1. MgV2O(PO4)2 (space group Pnma): ML-r²SCAN+U bulk modulus under hydrostatic loading 121 GPa
2. Cd2Hg2Se3S (space group P-4m2): ML-r²SCAN+rVV10 bulk modulus under hydrostatic loading 56 GPa